Surrogate-model predictions

Task: estimate the ML-predicted r2SCAN+rVV10 result for the CuAu (101)/KBr (110) interface (remark: this method failed a lab check: a work of adhesion's change between two substrates).
Answer: interfacial cleavage energy 0.5 J/m²

Task: estimate the ML-predicted r2SCAN+rVV10 result for orthorhombic RuSb$_{2}$ (010) with a tetragonal Hf$_{3}$Si$_{2}$ (100) overlayer (remark: this method failed a lab check: work of separation).
Answer: work of separation (WoS) 2.3 J/m²